Estimates from a network trained on simulations for known or invented materials (not first-principles results)

According to ML-DFT-PBEsol, Y₉HgTaW₅O₃₂ (P2) has an incompressibility of 142 GPa.

At the ML-DFT-r2SCAN level, Cd₂F (P3̄m1) shows an incompressibility of 61 GPa.

According to ML-DFT-HSE06, N on O's site in MgSO4 (Cmcm) (remark: further charges may be stable) has an acceptor ionization energy (0/-) of 3.02 eV.

According to ML-r²SCAN+rVV10 with HSE06 band edges, Fm-3m Ca(111) on Cmcm DyCl3(021) (remark: this method failed a lab check; 4f levels left out) has an electron Schottky barrier of 0.21 eV.

At the ML-DFT-r2SCAN level, Na₂Ga₃Ge (Cm) shows an estimated bandgap of 0.00 eV.

According to ML-DFT-r2SCAN, Ca₄Ta₃Co₄N₁₀ (Cmc2₁) has an estimated bandgap of 0.12 eV.

According to ML-DFT-r2SCAN, Cs2MnWN4 (Cm) has a plasma energy of 1.29 eV.

At the ML-r²SCAN+rVV10 level, Ag₂InGaSe₄ (120) (I4̄) shows a specific surface energy of 0.52 J m-2.

At the ML-DFT-r2SCAN level, ZrPd₆Cu (P4/mmm) shows an incompressibility of 177 GPa.

At the ML-DFT-r2SCAN level, the (301) surface of Ti3Au4 (I4/mmm) shows a workfunction of 4.35 eV.

According to ML-r²SCAN with HSE06 band edges, NbC on top of CdZnTe₂(001) (remark: this method failed a lab check) has an electron Schottky barrier of 0.61 eV.

At the ML-r²SCAN+rVV10 level, NaSr2AgTe3 (C2/m) shows an effective mass of a hole (m*_h) of 0.75 m_0.

According to ML-r²SCAN+U, SrBiCoO₄ (I4mm) has a shear elastic modulus of 70 GPa.

According to ML-DFT-HSE06, Cl_O in InNbO₄ (P2/c) (remark: further charges may be stable) has an acceptor ionization energy (0/-) of 4.16 eV.

At the ML-r²SCAN+rVV10 level, 1L WSi₂N₄ contacted by Ga(010) shows a W_ad (unrelaxed) of 0.26 J m-2.

According to ML-DFT-r2SCAN, Y₁₀Tl₄C₃ (I4/mmm) (remark: without LO-TO splitting) has a maximum zone-center phonon frequency (no LO-TO splitting) of 447 cm⁻¹.

According to ML-r²SCAN+rVV10, AgInS₂(101) with a CsCl(110) overlayer (remark: this method failed a lab check) has a work of separation of 0.39 J m-2.

According to ML-DFT-r2SCAN, Au₃Ta₇O₂₀ (P1) has an incompressibility of 182 GPa.

According to an ML model of a dielectric-dependent hybrid + spin-orbit coupling, Sr0.5Ca0.5ZrO3/Ba0.5Pb0.5HfO3 on BaTiO3(001) (remark: this method failed a lab check) has a ΔE_v (Sr₀.₅Ca₀.₅ZrO₃ relative to Ba₀.₅Pb₀.₅HfO₃) of -0.90 eV.

According to ML-DFT-r2SCAN, Sc4Mg3Al (P4/mmm) has an electron-phonon resistivity at 300 K of 34.4 μΩ·cm.

According to ML-DFT-r2SCAN, the (001) surface of MgP2O6 (P21/c) has a valence band maximum below the vacuum level of 8.54 eV.

According to ML-r²SCAN+rVV10, R-3m NaTmS2(0001) on P42/mnm FeGa3(001) (remark: this method failed a lab check) has a work of separation of 0.79 J m-2.

According to ML-r²SCANh, BeZnSnGeP₄ (I4̄) has a low-frequency dielectric constant of 11.3.

According to ML-DFT-r2SCAN, Ca₂Ir₃In (0001) (R3̄m) has a workfunction of 3.01 eV.